Note: every value here is a machine-learned estimate of the named method's result; none was calculated or measured. Some random noise has been added.

For the interfacial dopant segregation energy of the W_i defect at the Ge(110) face beneath a layer of Na (remark: an idealized interface), ML-estimated r2SCAN yields -1.42 eV.
Entry for SiO2 containing the Cr_i defect and interstitial Nb as nearest neighbours: ML-estimated HSE06 neutral-pair binding energy = 2.7 eV.
For substitutional Fe and a single Pt interstitial side by side in Ge (Fd-3m), the ML-estimated HSE06 neutral-state binding energy is 1.2 eV.
[ML-estimated r2SCAN] The minimum segregation energy (interface minus semiconductor interior, at the most favourable site) for an extra Ni atom between lattice sites at the interface that Ge(110) forms with Mo3Ge (remark: an idealized interface) is -1.7 eV.
For reference, the ML-estimated HSE06 neutral-interstitial binding energy for a cluster of one Mg substituted next to a vacancy in germanium with one Ti atom in an interstitial position attached is 2.62 eV.
Estimated binding energy (separated minus paired, all defects neutral) for a complex of substitutional Ca on the Ge site and N at an interstitial site at nearest-neighbour separation in germanium (ML-estimated HSE06): 1.9 eV.
Q: What is the ML-estimated r2SCAN film-substrate work of separation (including relaxation, with the impurity remaining on the surface where it is more stable) for the Cd(0001)/HfO2(110) (polar orthorhombic hafnia structure) interface with 3.4 atoms of Mn per square nanometre (remark: not checked against measurements)? A: about 0.84 J/m².
Note on an overlayer of Re(0001) on ZrO2(-111) (baddeleyite structure) with a sheet density of 1.4e15 S atoms per cm² at the buried interface (remark: this method failed a lab check: a work of adhesion's change between two substrates): relaxed film-substrate work of separation with ML-estimated r2SCAN+rVV10 is 0.5 J/m².
According to ML-estimated HSE06, the incremental binding energy (separate cluster and interstitial minus the combined complex, all neutral) for germanium containing the Mo interstitial attached to a dopant-vacancy complex of composition Zn3V equals 1.6 eV.
Checked the ML-estimated r2SCAN relaxed film-substrate work of separation for K(110) in contact with LaAlO3(11-20) (rhombohedral perovskite structure) across an interface containing C at a dose of 6.6e14 cm^-2 (remark: not checked against measurements) and got 0.2 J/m².
The ML-estimated r2SCAN value of the dopant segregation energy (best interface site relative to the semiconductor interior, negative if the interface is preferred) for the Zr_i defect at the plane of contact between amorphous Sc0.9Hf0.1O1.55 and Si(001) (remark: an idealized interface; a learned potential made the glass) is -2.6 eV.
The ML-estimated r2SCAN+rVV10 relaxed work of separation (impurity left on the energetically preferred surface) for Pd(111) on orthorhombic perovskite-type SrSnO3(001) with S at 0.86 monolayer coverage between them (remark: this method failed a lab check: a work of adhesion's change between two substrates) is 0.6 J/m2.
The ML-estimated r2SCAN value of the interfacial dopant segregation energy for an interstitial Ni atom sitting between the BeAu film and the Si(111) surface (remark: an idealized interface) is about -1.2 eV.
Next is Sb on the Si sublattice at the boundary between Si(001) and a film of Zr5Ge3 (Mn5Si3 type) (remark: an idealized interface), where ML-estimated r2SCAN puts the minimum segregation energy (interface minus semiconductor interior, at the most favourable site) at -1.0 eV.
If you need the binding energy (drop in energy from two distant neutral defects to one neutral pair) for the As-on-S substitution and the Pd adatom in adjacent positions in the monolayer WS2 lattice, ML-estimated HSE06 gives about 2.14 eV.
The short answer is that the ML-estimated r2SCAN+rVV10 relaxed work of separation (impurity left on the energetically preferred surface) for a layer of Ru(0001) on a substrate of B-ended ScB2(11-21) (aluminium diboride structure) with H at 3.2 atoms per nm² sandwiched between them (remark: this method has passed no lab check, and failed one on pairs that react) is about 4.35 J/m².
ML-estimated r2SCAN predicts the interface segregation energy (lowest-energy interface site minus semiconductor bulk site) for the Cr_i defect sitting between the V3Pd film and the Si(111) surface (remark: an idealized interface) to be -2.85 eV.
